Machine-learning estimates, not calculations

{"compound": "C2/m CuAl(10-1) on Pnma Sr2Ge(001)", "method": "surrogate r²SCAN+rVV10", "remark": "this method failed a lab check: work of separation", "work of separation (WoS) [J/m²]": 1.7}
{"compound": "Pa-3 PdSb2(111) on P63/mmc BaAgP(0001)", "method": "surrogate r²SCAN+rVV10", "remark": "this method failed a lab check: work of separation", "work of separation (WoS) [J/m²]": 1}
{"compound": "Pmc21 ScAlN2(110) [wurtzite (10-10)] on Pm-3m SrTiO3(110)", "method": "surrogate r²SCAN+rVV10", "work of separation (WoS) [J/m²]": 1.5}
{"compound": "P63/mmc Mg(10-10) on Cmce FeSi2(010)", "method": "surrogate r²SCAN+rVV10", "remark": "this method failed a lab check: work of separation", "work of separation (WoS) [J/m²]": 1.9}
{"compound": "Co2MnSi (110) (Fm-3m)/ZnSe (100) (F-43m)", "method": "surrogate r²SCAN+rVV10", "remark": "this method failed a lab check: work of separation", "work of separation (WoS) [J/m²]": 1.5}
{"compound": "SrSn2As2 (0001) (R-3m)/CaCd2Sb2 (0001) (P-3m1)", "method": "surrogate r²SCAN+rVV10", "remark": "this method failed a lab check: work of separation", "work of separation (WoS) [J/m²]": 0.5}
{"compound": "W2C (101) (Pbcn)/LuPO4 (100) (I41/amd)", "method": "surrogate r²SCAN+rVV10", "remark": "this method failed a lab check: work of separation", "work of separation (WoS) [J/m²]": 1.5}
{"compound": "Pm-3m RuAl(110) on Im-3m Li(110)", "method": "surrogate r²SCAN+rVV10", "work of separation (WoS) [J/m²]": 2.3}
{"compound": "SrRuO3 (010) (Pnma)/BaTe3 (001) (P-421m)", "method": "surrogate r²SCAN+rVV10", "remark": "this method failed a lab check: work of separation", "work of separation (WoS) [J/m²]": 0.8}
{"compound": "Cr3Si (100) (Pm-3n)/YSi2 (001) (I41/amd)", "method": "surrogate r²SCAN+rVV10", "work of separation (WoS) [J/m²]": 3.4}
{"compound": "Bi2Ir2O7 (100) (Fd-3m)/KAlF4 (001) (P4/mbm)", "method": "surrogate r²SCAN+rVV10", "remark": "this method failed a lab check: work of separation", "work of separation (WoS) [J/m²]": 0.8}
{"compound": "AlP (111)B (F-43m)/Li2Te (111) (Fm-3m)", "method": "surrogate r²SCAN+rVV10", "work of separation (WoS) [J/m²]": 0.5}
{"compound": "V2AlC (0001) (P63/mmc)/TaO2 (110) (P42/mnm)", "method": "surrogate r²SCAN+rVV10", "work of separation (WoS) [J/m²]": 3}
{"compound": "I41md NbP(101) on I4/mmm Bi2O2Se(103)", "method": "surrogate r²SCAN+rVV10", "remark": "this method failed a lab check: work of separation", "work of separation (WoS) [J/m²]": 1.7}
{"compound": "P63/mmc InGaO3(0001) on Fm-3m HgF2(111)", "method": "surrogate r²SCAN+rVV10", "work of separation (WoS) [J/m²]": 1.4}
{"compound": "P4/mmm MnPt(001) on Fm-3m Ag(100)", "method": "surrogate r²SCAN+rVV10", "work of separation (WoS) [J/m²]": 3.1}